Note: every value here is a machine-learned estimate of the named method's result; none was calculated or measured. Some random noise has been added.

Within the ML-predicted r2SCAN+rVV10 approximation, the relaxed adhesion energy (work per area to split the interface, minimized over which surface keeps the impurity) for Os (0001) on B-terminated aluminium diboride-type NbB2 (0001) with 8.6e14 atoms/cm² of carbon between them (remark: this method has passed no lab check, and failed one on pairs that react) takes the value 3.2 J/m2.
This section concerns the complex formed by strontium incorporated on the indium sublattice and nitrogen at an interstitial site in ZB InP, whose Eb for neutral pair from neutral constituents (positive = bound) in ML-predicted HSE06 is about 1.5 eV.
What does ML-predicted HSE06 give for the complex binding energy (> 0 is attractive) for neutral defects of Zn on Si's site next to interstitial F in diamond cubic Si (Fd-3m)? about 1.1 eV.
Within the ML-predicted HSE06 approximation, the pairing energy (positive = bound) for neutral defects for the Sb_Ge-H_Ge complex in Ge takes the value about 1.5 eV.
Turning to Hf on Ge's site next to interstitial F in diamond-cubic Ge (Fd-3m), the ML-predicted HSE06 pairing energy for neutral pair from neutral constituents (positive if bound) amounts to 2.3 eV.
Checked the ML-predicted r2SCAN relaxed adhesion energy (work per area to split the interface, minimized over which surface keeps the impurity) for the Ru (0001)/rock salt-type NbC (001) interface after the addition of chlorine at 0.86 monolayer coverage (remark: not checked against measurements) and got 1.51 J/m2.
The ML-predicted r2SCAN dopant segregation energy (best interface site relative to the semiconductor interior, negative if the interface is preferred) for a single selenium atom replacing Si at the interface that SiGe (110) forms with Ti2Pd3 (remark: an idealized interface) is -2.7 eV.
The entry for B-terminated aluminium diboride-type VB2 (0001) coated with In (101), with 7.2 atoms of titanium per square nanometre at the boundary (remark: this method has passed no lab check, and failed one on pairs that react) records the ML-predicted r2SCAN+rVV10 work of separation after relaxation as 2.9 J/m2.
If ML-predicted HSE06 is used for a complex of one vacancy and three Mg on adjoining lattice sites in Si after capturing the chlorine interstitial, the resulting interstitial trapping energy (energy before capture minus energy after, neutral charge states throughout) is about 3.95 eV.
The ML-predicted r2SCAN prediction for the relaxed film-substrate work of separation of Zn (0001)/rhombohedral trifluoride-type AlF3 (11-20) with a sheet density of 1.2e15 sulfur atoms per cm² between film and substrate (remark: not checked against measurements) is 0.3 J/m2.
Entry for the complex formed by a substitutional Si dopant and an interstitial Cu atom (Si_Ge–Cu_i) in α-Ge: ML-predicted HSE06 binding energy of the complex (neutral defects, isolated defects minus complex) = about -0.02 eV.
The table lists the ML-predicted r2SCAN interface segregation energy (lowest-energy interface site minus semiconductor bulk site) for an extra nickel atom between lattice sites at the interface of Ge (100) with an overlayer of TiCu (remark: an idealized interface) as about -2.38 eV.
The predicted relaxed work of separation (impurity left on the energetically preferred surface) for Ir (001)/bixbyite-type Y2O3 (110) with 2.5 atoms of sulfur per square nanometre between film and substrate (remark: this method failed a lab check: a work of adhesion's change between two substrates), using ML-predicted r2SCAN+rVV10, is about 1.4 J/m2.
